Predictions of a model fitted to DFT for possibly hypothetical materials (not first-principles results)

formula	functional	remark	effective work function (EWF) [eV]
amorphous Al$_2$O$_3$ with an IrSb overlayer, with 4.5 interfacial O atoms per nm²	ML-DFT-r2SCAN	a learned potential made the glass; this method failed a lab check	5.35
amorphous HfO$_2$ with a crystalline Tc$_3$V overlayer	ML-DFT-r2SCAN	a learned potential made the glass; this method failed a lab check	4.18
amorphous ZrO$_2$ with a BaSb overlayer	ML-DFT-r2SCAN	a learned potential made the glass; this method failed a lab check	3.61
amorphous Al$_2$O$_3$ with a crystalline Zr$_3$WN$_4$ overlayer, with 4.5 interfacial O atoms per nm²	ML-DFT-r2SCAN	a learned potential made the glass; this method failed a lab check	4.48
amorphous SiO$_2$ with an Os$_3$Ta overlayer	ML-DFT-r2SCAN	a learned potential made the glass; this method failed a lab check	4.35
amorphous HfO$_2$ with a Bi$_3$Lu overlayer, with 2 interfacial O atoms per nm²	ML-DFT-r2SCAN	a learned potential made the glass; this method failed a lab check	3.94
amorphous HfO$_2$ with an AgIn overlayer	ML-DFT-r2SCAN	a learned potential made the glass; this method failed a lab check	3.96
amorphous ZrO$_2$ with a TcTi overlayer, with 7 interfacial O atoms per nm²	ML-DFT-r2SCAN	a learned potential made the glass; this method failed a lab check	4.04
amorphous HfO$_2$ with an In$_3$Mn overlayer	ML-DFT-r2SCAN	a learned potential made the glass; this method failed a lab check	3.98
crystalline TiN on amorphous HfO2	ML-DFT-r2SCAN	a learned potential made the glass; this method failed a lab check	3.67
amorphous ZrO$_2$ with a crystalline CrRu overlayer	ML-DFT-r2SCAN	a learned potential made the glass; this method failed a lab check	4.15
amorphous ZrO$_2$ with a Ta$_3$Al overlayer, with 2 interfacial O atoms per nm²	ML-DFT-r2SCAN	a learned potential made the glass; this method failed a lab check	3.86
amorphous ZrO$_2$ with a Pb$_3$Ca overlayer	ML-DFT-r2SCAN	a learned potential made the glass; this method failed a lab check	3.64
La3Ir on amorphous HfO2 with 4.5 O/nm² between them	ML-DFT-r2SCAN	a learned potential made the glass; this method failed a lab check	3.31
amorphous Al$_2$O$_3$ with a NbCr overlayer	ML-DFT-r2SCAN	a learned potential made the glass; this method failed a lab check	3.85
amorphous Al$_2$O$_3$ with a TiCd overlayer	ML-DFT-r2SCAN	a learned potential made the glass; this method failed a lab check	3.77
crystalline Mn3Pd on amorphous Al2O3	ML-DFT-r2SCAN	a learned potential made the glass; this method failed a lab check	4.55
amorphous ZrO$_2$ with a crystalline Nb$_3$HfC$_4$ overlayer	ML-DFT-r2SCAN	a learned potential made the glass; this method failed a lab check	4.00
amorphous ZrO$_2$ with a Ti$_3$Sb overlayer	ML-DFT-r2SCAN	a learned potential made the glass; this method failed a lab check	3.74
amorphous ZrO$_2$ with a crystalline Tc$_3$Mo overlayer, with 7 interfacial O atoms per nm²	ML-DFT-r2SCAN	a learned potential made the glass; this method failed a lab check	4.74
amorphous ZrO$_2$ with a crystalline RhW overlayer	ML-DFT-r2SCAN	a learned potential made the glass; this method failed a lab check	4.23
crystalline Ta3AlCo4 on amorphous ZrO2	ML-DFT-r2SCAN	a learned potential made the glass; this method failed a lab check	3.93
amorphous ZrO$_2$ with a crystalline Ta$_3$AlC$_4$ overlayer	ML-DFT-r2SCAN	a learned potential made the glass; this method failed a lab check	3.87
amorphous ZrO$_2$ with a Hf$_3$Tl overlayer	ML-DFT-r2SCAN	a learned potential made the glass; this method failed a lab check	3.71
amorphous Al$_2$O$_3$ with a Si$_3$Au overlayer	ML-DFT-r2SCAN	a learned potential made the glass; this method failed a lab check	4.06
amorphous ZrO$_2$ with an Au$_3$La overlayer	ML-DFT-r2SCAN	a learned potential made the glass; this method failed a lab check	3.76
amorphous ZrO$_2$ with a Ba$_3$W overlayer, with 7 interfacial O atoms per nm²	ML-DFT-r2SCAN	a learned potential made the glass; this method failed a lab check	3.48
amorphous Al$_2$O$_3$ with a VIr overlayer	ML-DFT-r2SCAN	a learned potential made the glass; this method failed a lab check	4.32
amorphous HfO$_2$ with an Ir$_3$Sc overlayer	ML-DFT-r2SCAN	a learned potential made the glass; this method failed a lab check	4.13
amorphous HfO$_2$ with a largely disordered Ir$_3$La overlayer	ML-DFT-r2SCAN	a learned potential made the glass; this method failed a lab check	3.97
amorphous Al$_2$O$_3$ with a Ru$_3$Tl overlayer	ML-DFT-r2SCAN	a learned potential made the glass; this method failed a lab check	4.20
amorphous Al$_2$O$_3$ with a Ba$_3$Ta overlayer	ML-DFT-r2SCAN	a learned potential made the glass; this method failed a lab check	3.26